Compound & Space group & Method & G-modulus [GPa] \\
\hline
Cu$_{2}$Co$_{7}$O$_{12}$ & P$\bar{3}$ & ML-r2SCAN+U & 90 \\
K$_{2}$CdTiSe$_{4}$ & I$\bar{4}$2m & ML-DFT (r2SCAN) & 11.9 \\